According to ML-r2SCAN, Al$_{2}$O$_{3}$ covered by crystalline RuW, with 7 O/nm² at the interface (remark: a learned potential made the glass; this method failed a lab check) has a gate electrode EWF of 5.29 eV.

At the ML-r2SCAN level, Al$_{2}$O$_{3}$ covered by Pt$_{3}$Cd (remark: a learned potential made the glass; this method failed a lab check) shows a gate electrode EWF of 4.73 eV.